the Ca2CdAs2 (011) surface (Pm) was studied in ML-DFT-r2SCAN, where its surface energy γ equals 0.75 J m⁻².
Within ML-r²SCAN with hybrid band edges, a-Ta0.8Al0.2O2.3 in contact with 4H-SiC (remark: a learned potential made the glass; this method failed a lab check) is found to have an electron injection barrier of 0.37 eV.